{"formula": "Hf3La4Sb3", "sg": "Pnma", "xc": "ML-DFT (r2SCAN)", "incompressibility [GPa]": 66}
{"formula": "Hf3TiC2N2", "sg": "Pm", "xc": "ML-DFT (r2SCAN)", "modulus of elasticity in shear [GPa]": 193}